Estimates, from a fitted model

# ML-estimated band gap E_g [eV]; ML-estimated heat of formation [eV atom⁻¹]; ML-estimated Debye temperature Θ_D [K]
Tl3V0.97Ta0.03S4 | 1.75, -0.60, 143
I4 In1 K1 O12 | 4.17, -0.73, 217
Sr5Gd2ZrAl2O13 | 5.60, -3.50, 444
As4 Cd2 Cl2 Eu4 O5 | 1.33, -2.10, 235
orthorhombic Ba3 Gd2 P4 Se16 [Pbcn] | 2.26, -1.16, 181
F7 P1 Sr1 | 10.34, -3.35, 319
RbLu$_{0.5}$Nd$_{0.5}$S$_{2}$ | 3.70, -2.10, 259
Pr0.931Nd0.049Sb0.81Te1.21 | 0.44, -1.35, 217
orthorhombic Ag2 Eu1 Se4 Sn1 [Ama2] | 1.60, -0.81, 161
Na1 S3 Si1 Tl1 | 2.77, -0.91, 198
Ca1 Ge1 S4 Sr1 | 3.28, -1.62, 285
KNaTe0.05S0.95 [Pnma] | 3.13, -1.31, 295
Rb$_{0.33}$Ga$_{2}$Cu$_{0.67}$S$_{3.5}$ | 2.59, -0.94, 300
ZrSi$_{0.15}$Ge$_{0.85}$O$_{4}$ | 5.73, -3.00, 610
In2 Mn1 O2 Te2 | 1.27, -1.12, 185
Bi3 In1 O9 Te1 | 2.79, -1.35, 303